Machine-learning estimates, not calculations

Q: What does surrogate r2SCAN meta-GGA give for vanadium migration by the interstitial mechanism in WS2 (P63/mmc) (bulk 2H, charge 0)?
A: The migration barrier is 1.25 eV.

Task: estimate the estimated HSE06 hybrid DFT result for palladium hopping between interstitial positions in α-quartz GeO2 (charge state +1).
Answer: migration barrier 0.46 eV

Q: What does ML-predicted r2SCAN meta-GGA give for diffusion of tantalum-site phosphorus via tantalum vacancies in bcc Ta?
A: The migration barrier is 1.09 eV.

Q: What does ML-predicted r2SCAN meta-GGA give for boron hopping between interstitial positions in fluorite-type CaF2 (charge state +1)?
A: The migration barrier is 0.97 eV.

Q: What does ML-estimated r2SCAN meta-GGA give for gold hopping between interstitial positions in zinc-blende ZnSe (charge state -1)?
A: The migration barrier is 0.75 eV.

Task: estimate the ML-estimated r2SCAN meta-GGA result for diffusion of silicon-site beryllium via silicon vacancies in diamond-cubic Si (charge state 0).
Answer: migration barrier 1.78 eV

Task: estimate the ML-estimated r2SCAN meta-GGA result for Mg migration by the vacancy mechanism in TaC (Fm-3m) (rock-salt, on C's site, paired with a vacancy of C).
Answer: migration barrier 4.16 eV

Q: What does ML-HSE06 hybrid DFT give for calcium hopping between interstitial positions in ordered ferroelectric HfZrO4 (charge state +2)?
A: The migration barrier is 2.12 eV.

Q: What does surrogate r2SCAN meta-GGA give for diffusion of magnesium-site iron via magnesium vacancies in rock-salt MgO (charge state 0)?
A: The migration barrier is 2.52 eV.

Q: What does ML-predicted r2SCAN meta-GGA give for B migration by the interstitial mechanism in Cu2O (Pn-3m) (cuprite, charge +3)?
A: The migration barrier is 0.9 eV.

Q: What does surrogate HSE06 hybrid DFT give for molybdenum hopping between interstitial positions in zinc-blende GaSb (charge state +2)?
A: The migration barrier is 1.17 eV.

Q: What does ML-predicted HSE06 hybrid DFT give for antimony hopping between interstitial positions in zinc-blende AlAs (charge state +1)?
A: The migration barrier is 0.89 eV.